Surrogate-model predictions

{"formula": "monoclinic HfO2", "case": "Re_Hf substitution paired with a Cu interstitial", "xc": "ML-estimated HSE06", "remark": "shallow levels aren't counted", "ε(-1/-2) above the valence band maximum [eV]": 5.02}
{"formula": "monoclinic ZrO2", "sg": "P21/c", "case": "interstitial C next to W at a site normally held by Zr", "xc": "ML-HSE06", "remark": "shallow levels aren't counted", "ε(+1/0) above the valence band maximum [eV]": 3.08}
{"formula": "wurtzite AlN", "case": "single O interstitial and Nb occupying one Al site on neighbouring sites", "xc": "estimated HSE06", "remark": "shallow levels aren't counted", "ε(-1/-2) referenced to the valence band edge [eV]": 4.9}
{"formula": "bixbyite In2O3", "sg": "Ia-3", "case": "nearest-neighbor pair of a hydrogen atom at an interstitial site and selenium substituting for oxygen", "xc": "surrogate HSE06", "remark": "shallow levels aren't counted", "transition level above valence band (+5/+3) [eV]": 0.41}
{"formula": "α-Al2O3", "case": "interstitial K directly beside C on the Al sublattice", "xc": "surrogate HSE06", "remark": "shallow levels aren't counted", "position of the 0/-1 level above the VBM [eV]": 5.6}
{"formula": "c-Si", "case": "V_Si-Co_i complex", "xc": "ML-estimated HSE06", "remark": "shallow levels aren't counted", "+1/0 charge-state transition energy above the VBM [eV]": 0.13}
{"formula": "tetragonal SrTiO3", "sg": "I4/mcm", "case": "K on Sr's site next to interstitial Co", "xc": "ML-HSE06", "remark": "shallow levels aren't counted", "position of the +2/+1 level above the VBM [eV]": 0.96}
{"formula": "wurtzite GaN", "case": "Ba occupying one Ga site next to the V_N defect", "xc": "surrogate HSE06", "remark": "shallow levels aren't counted", "ε(+1/0) above the valence band maximum [eV]": 1.13}
{"formula": "diamond-cubic Ge", "sg": "Fd-3m", "case": "Zn_Ge-Ni_i complex", "xc": "surrogate HSE06", "remark": "shallow levels aren't counted", "-1/-2 charge-state transition energy above the VBM [eV]": 0.52}
{"formula": "4H-SiC", "case": "Zn at a site normally held by Si as a nearest neighbour of the H_i defect", "xc": "surrogate HSE06", "remark": "shallow levels aren't counted", "(0/-1) level measured from the valence band maximum [eV]": 0.41}
{"formula": "zinc-blende GaSb", "sg": "F-43m", "case": "substitutional B on the Ga site as a nearest neighbour of a single Ga vacancy", "xc": "ML-predicted HSE06", "remark": "shallow levels aren't counted", "ε(-2/-3) above the valence band maximum [eV]": 0.46}
{"formula": "rutile GeO2", "case": "nearest-neighbor pair of a Cu_i interstitial and antimony at a germanium site", "xc": "surrogate HSE06", "remark": "shallow levels aren't counted", "+3/+2 thermodynamic level (from VBM) [eV]": 1.3}
{"formula": "cubic diamond (C)", "case": "nearest-neighbour configuration of the O_C substitutional defect and an extra Li atom between lattice sites", "xc": "estimated HSE06", "remark": "shallow levels aren't counted", "+2/+1 level relative to the VBM [eV]": 0.21}
{"formula": "cubic BAs", "sg": "F-43m", "case": "complex of the Cl-on-As substitution and substitutional Hf on the B site at nearest-neighbour separation", "xc": "ML-estimated HSE06", "remark": "shallow levels aren't counted", "thermodynamic charge transition level (+1/0) from the valence band [eV]": 1.63}
{"formula": "HfZrO4", "sg": "Pc", "case": "O interstitial paired with the Cr_i defect at nearest-neighbour distance, an ordered alloy", "xc": "surrogate HSE06", "remark": "shallow levels aren't counted", "transition level above valence band (+2/+1) [eV]": 1.82}
{"formula": "β-Ga2O3", "case": "one In atom in place of a host Ga atom adjacent to As substituting for Ga", "xc": "surrogate HSE06", "remark": "shallow levels aren't counted", "ε(+2/0) referenced to the valence band edge [eV]": 2.89}
{"formula": "rutile SnO2", "case": "vacancy left by a missing O atom immediately neighbouring a single Ni interstitial", "xc": "ML-estimated HSE06", "remark": "shallow levels aren't counted", "+4/+3 level relative to the VBM [eV]": 1.08}
{"formula": "2H-WS2", "sg": "P63/mmc", "case": "Cd at a site normally held by W paired with the V_W defect at nearest-neighbour distance", "xc": "ML-estimated HSE06", "remark": "shallow levels aren't counted", "transition level above valence band (-1/-2) [eV]": 0.84}
{"formula": "zinc-blende GaP", "case": "Zn_Ga substitutional defect directly beside one N atom in an interstitial position", "xc": "ML-estimated HSE06", "remark": "shallow levels aren't counted", "energy of the 0/-1 transition above the valence band top [eV]": 0.97}
{"formula": "low quartz (SiO2)", "case": "Be_Si-N_O complex", "xc": "estimated HSE06", "remark": "shallow levels aren't counted", "0/-1 level relative to the VBM [eV]": 3.15}
{"formula": "BN", "sg": "F-43m", "case": "Be_B-Y_B pair", "xc": "surrogate HSE06", "remark": "shallow levels aren't counted", "transition level above valence band (+1/0) [eV]": 0.62}
{"formula": "rhombohedral LaAlO3", "case": "P on Al's site next to Re on Al's site", "xc": "surrogate HSE06", "remark": "shallow levels aren't counted", "thermodynamic +2/0 level above the valence band [eV]": 4.33}